Estimated by a model fitted to DFT

surrogate HSE06 run on SiC, Au on interstitial sites, q = -1, 3C finished: migration barrier = 1.81 eV